Surrogate-model predictions

ML-predicted r2SCAN+rVV10 predicts that LaBO₃(011) [Pnma] with a PrB₆(111) [Pm3̄m] overlayer (remark: this method failed a lab check: work of separation) has a work of separation per unit area of 0.9 J/m². ML-predicted r2SCAN+rVV10 predicts that P63/mmc Nb2GaC(0001) on P63/mmc Nb2AlC(0001) has a work of separation per unit area of 5.9 J/m². ML-predicted r2SCAN+rVV10 predicts that P63/mmc Zr(0001) on Cc Ga2S3(010) (remark: this method failed a lab check: work of separation) has a work of separation per unit area of 2.32 J/m². ML-predicted r2SCAN+rVV10 predicts that Ba₅Nb₄O₁₅(0001) [P3̄m1] with a Xe(111) [Fm3̄m] overlayer has a work of separation per unit area of 0.2 J/m². ML-predicted r2SCAN+rVV10 gives Ga₂Se₃(010) [Cc] with a NbTe₄(110) [P4/mcc] overlayer (remark: this method failed a lab check: work of separation) a work of separation per unit area of 0.36 J/m². ML-predicted r2SCAN+rVV10 predicts that SbI₃(101̄1) [R3̄] with a Nb₅B₆(010) [Cmmm] overlayer (remark: this method failed a lab check: work of separation) has a work of separation per unit area of 2.39 J/m². ML-predicted r2SCAN+rVV10 gives IrGe(001) [Pnma] with a Sn(100) [I4₁/amd] overlayer a work of separation per unit area of 1.78 J/m². ML-predicted r2SCAN+rVV10 gives SrPd₂(110) [Fd3̄m] with an YPd₃(100) [Pm3̄m] overlayer a work of separation per unit area of 2.65 J/m².